Rough figures, taken from calculations and perturbed at random

monoclinic gallium oxide, pair made of a H interstitial and an O vacancy (Hᵢ–V_O); approximate HSE06; binding energy (positive if they attract) (Fermi level at mid-gap): -0.56 eV
baddeleyite-type hafnium oxide, pair made of a substitutional S impurity at the O site and a substitutional Mg impurity at the Hf site (SO–MgHf); approximate HSE06 (remark: Mg_Hf–S_O(+6) may not be converged; Mg_Hf–S_O(+4) may not be converged); transition level above valence band (+6/+4): 0.43 eV
alpha-Al2O3 (space group R-3c), C on O's site next to La on Al's site; approximate HSE06 (remark: C_O–La_Al(+4) may not be converged; the host may rearrange around C_O–La_Al(+4); C_O(+4) may not be converged); binding energy (positive if they attract) (C_O(+4) + La_Al(0) → C_O–La_Al(+4)): 1.99 eV
SiC (space group F-43m), Mo migration by the interstitial mechanism, 3C, charge +1, unpaired electrons: 1; approximate HSE06; migration barrier (in all three dimensions): 2.04 eV